ZnGa2GeP4 (I-42m), temperature: 300; ML-r²SCAN+rVV10; isotropic average of the lattice thermal conductivity tensor at 300 K without isotopic disorder (phonon Boltzmann equation, r2SCAN meta-GGA): 62 W m⁻¹ K⁻¹
La2Hf2O5Se2 (Pna21, no. 33), temperature: 300 K; ML-r2SCAN meta-GGA; lattice thermal conductivity without isotope scattering: 3.9 W m⁻¹ K⁻¹
CaAlGeF (P4/nmm, no. 129), temperature: 300 K; ML-r2SCAN meta-GGA; lattice thermal conductivity without isotope scattering: 5.0 W m⁻¹ K⁻¹
MgGe2O5 (Cmcm); ML-r2SCAN meta-GGA; isotropic average of the lattice thermal conductivity tensor at 300 K without isotopic disorder (phonon Boltzmann equation, r2SCAN meta-GGA): 8.0 W m⁻¹ K⁻¹
Mg3SeS2 (P-3m1, no. 164); ML-r²SCAN+rVV10; isotropic average of the lattice thermal conductivity tensor at 300 K without isotopic disorder (phonon Boltzmann equation, r2SCAN meta-GGA): 6.3 W m⁻¹ K⁻¹
Sr2Mg3Sc2PoO11 (P21), at 300 K; ML-r2SCAN meta-GGA; lattice thermal conductivity without isotope scattering: 3.4 W m⁻¹ K⁻¹
BaAg2Se2 (C2/c, no. 15), temperature: 300 K; ML-r²SCAN+rVV10; lattice thermal conductivity without isotope scattering: 0.57 W m⁻¹ K⁻¹
Ca7HfN6 (Ibam, no. 72); ML-r2SCAN meta-GGA; isotropic average of the lattice thermal conductivity tensor at 300 K without isotopic disorder (phonon Boltzmann equation, r2SCAN meta-GGA): 3.5 W m⁻¹ K⁻¹
Cd3La(BO3)3 (R-3, no. 148), temperature: 300; ML-r2SCAN meta-GGA; isotropic average of the lattice thermal conductivity tensor at 300 K without isotopic disorder (phonon Boltzmann equation, r2SCAN meta-GGA): 1.52 W m⁻¹ K⁻¹
Si2(CN2)N2 (Aea2, no. 41); ML-r²SCAN+rVV10; isotropic average of the lattice thermal conductivity tensor at 300 K without isotopic disorder (phonon Boltzmann equation, r2SCAN meta-GGA): 20.2 W m⁻¹ K⁻¹
Ra3La6ThS16 (P21, no. 4), temperature: 300 K; ML-r2SCAN meta-GGA; lattice thermal conductivity without isotope scattering: 1.30 W m⁻¹ K⁻¹
BeGeN2 (Pmc21, no. 26); ML-r2SCAN meta-GGA; isotropic average of the lattice thermal conductivity tensor at 300 K without isotopic disorder (phonon Boltzmann equation, r2SCAN meta-GGA): 117 W m⁻¹ K⁻¹
Ba2MgO3 (C2/c, no. 15); ML-r2SCAN meta-GGA; isotropic average of the lattice thermal conductivity tensor at 300 K without isotopic disorder (phonon Boltzmann equation, r2SCAN meta-GGA): 2.02 W m⁻¹ K⁻¹
Zn3Hg2Se6 (P-1), at 300 K; ML-r²SCAN+rVV10; lattice thermal conductivity without isotope scattering: 0.80 W m⁻¹ K⁻¹
CaSc2Te2S2 (Pnma), temperature: 300; ML-r²SCAN+rVV10; isotropic average of the lattice thermal conductivity tensor at 300 K without isotopic disorder (phonon Boltzmann equation, r2SCAN meta-GGA): 2.30 W m⁻¹ K⁻¹
Mn3Si2O9 (Cm), at 300 K; ML-r²SCAN+U; lattice thermal conductivity without isotope scattering: 6.6 W m⁻¹ K⁻¹
Bi2ZnSe4 (R-3m, no. 166), temperature: 300 K; ML-r²SCAN+rVV10; lattice thermal conductivity without isotope scattering: 1.21 W m⁻¹ K⁻¹
Mg3Zn4CdS8 (P4mm), at 300 K; ML-r²SCAN+rVV10; lattice thermal conductivity without isotope scattering: 9.1 W m⁻¹ K⁻¹
BaLi2MgGeTe4S (C2, no. 5), temperature: 300; ML-r2SCAN meta-GGA; isotropic average of the lattice thermal conductivity tensor at 300 K without isotopic disorder (phonon Boltzmann equation, r2SCAN meta-GGA): 0.81 W m⁻¹ K⁻¹
Ca2NbMoWN7 (Cmc21), at 300 K; ML-r2SCAN meta-GGA; lattice thermal conductivity without isotope scattering: 4.3 W m⁻¹ K⁻¹
Ag2CdGeS4 (Pmn21, no. 31); ML-r2SCAN meta-GGA; isotropic average of the lattice thermal conductivity tensor at 300 K without isotopic disorder (phonon Boltzmann equation, r2SCAN meta-GGA): 0.75 W m⁻¹ K⁻¹
Ba3Sr3Ga6P10 (I4/m); ML-r2SCAN meta-GGA; isotropic average of the lattice thermal conductivity tensor at 300 K without isotopic disorder (phonon Boltzmann equation, r2SCAN meta-GGA): 1.45 W m⁻¹ K⁻¹
LiMnNbS4 (I222, no. 23), temperature: 300 K; ML-r²SCAN+U; lattice thermal conductivity without isotope scattering: 3.4 W m⁻¹ K⁻¹
BaYO(BO3) (Pmma, no. 51), temperature: 300 K; ML-r2SCAN meta-GGA; lattice thermal conductivity without isotope scattering: 2.55 W m⁻¹ K⁻¹
Bi2ScInO6 (R3, no. 146), temperature: 300 K; ML-r2SCAN meta-GGA; lattice thermal conductivity without isotope scattering: 2.97 W m⁻¹ K⁻¹
Be2In8GeTeS11 (P21/c, no. 14), temperature: 300; ML-r2SCAN meta-GGA; isotropic average of the lattice thermal conductivity tensor at 300 K without isotopic disorder (phonon Boltzmann equation, r2SCAN meta-GGA): 2.16 W m⁻¹ K⁻¹
Mg3Ga2N4 (P42/n, no. 86), temperature: 300 K; ML-r2SCAN meta-GGA; lattice thermal conductivity without isotope scattering: 9.1 W m⁻¹ K⁻¹
MgC4 (P41212, no. 92), temperature: 300 K; ML-r2SCAN meta-GGA; lattice thermal conductivity without isotope scattering: 7.9 W m⁻¹ K⁻¹
Ba5In3C2I11 (P-1, no. 2); ML-r²SCAN+rVV10; isotropic average of the lattice thermal conductivity tensor at 300 K without isotopic disorder (phonon Boltzmann equation, r2SCAN meta-GGA): 0.284 W m⁻¹ K⁻¹
B3Ga5O12 (Ia-3d, no. 230), temperature: 300 K; ML-r2SCAN meta-GGA; lattice thermal conductivity without isotope scattering: 7.1 W m⁻¹ K⁻¹
Mg6InGa2Sb3N12 (Pca21, no. 29); ML-r2SCAN meta-GGA; isotropic average of the lattice thermal conductivity tensor at 300 K without isotopic disorder (phonon Boltzmann equation, r2SCAN meta-GGA): 44 W m⁻¹ K⁻¹
AuCuZnGeTe4 (Pna21, no. 33), temperature: 300; ML-r2SCAN meta-GGA; isotropic average of the lattice thermal conductivity tensor at 300 K without isotopic disorder (phonon Boltzmann equation, r2SCAN meta-GGA): 1.12 W m⁻¹ K⁻¹